These calculated values have been blurred a little, so none is exact

Within approximate HSE06, a complex of Al in place of one B atom and a Si atom occupying a B site in h-BN is found to have a E(0/-1) − E_VBM of 4.19 eV. Substitutional Sb on the Si sublattice next to a C interstitial in silicon was studied in approximate HSE06, where its binding energy evaluated at mid-gap equals 0.71 eV. Within approximate HSE06, an Y atom occupying an Al site beside a F atom occupying an O site in α-Al2O3 in R-3c is found to have a binding energy (positive if they attract) (F_O(-1) + Y_Al(0) → F_O–Y_Al(-1)) of 1.28 eV. Al on Ga's site next to N on O's site in monoclinic Ga2O3 was studied in approximate HSE06, where its 0/-1 level, VBM-referenced equals 2.52 eV. The nearest-neighbour pair of S occupying one C site and P on the Si sublattice in 4H-SiC was studied in approximate HSE06, where its transition level above valence band (+2/+1) equals 1.92 eV. Within approximate r2SCAN, interstitial Ni diffusion in GaSb in F-43m (zinc-blende, charge 0) is found to have a migration energy (in all three dimensions) of 0.14 eV. Within approximate HSE06, a single N atom replacing O paired with the N_O substitutional defect at nearest-neighbour distance in monoclinic HfO2 in P21/c is found to have an energy released by the reaction N_O(+2) + N_O(+2) → N_O–N_O(+4) of 3.25 eV. Within approximate HSE06, a nearest-neighbor pair of Y in place of one Zr atom and a La_Hf substitution in HfZrO4 in Pc (an ordered alloy) is found to have a charge transition level (0/-2) below the conduction band minimum of 4.21 eV.